Surrogate-model predictions (not first-principles results):

We ran ML-r²SCAN on the (100) surface of SrPdGa in Pbcm and found that its work function is 2.34 eV.